Neural-network predictions for known or invented materials

When orthorhombic Bi<sub>2</sub>O<sub>2</sub>(CaO<sub>3</sub>) (No. 36) is calculated with ML-r2SCAN, the estimated band gap is 0.4 eV.
When amorphous Si82W18 at 2.335 g/cm³ is calculated with ML-r2SCAN+rVV10 (remark: a learned potential made the glass), the formation energy is 0.3 eV/atom.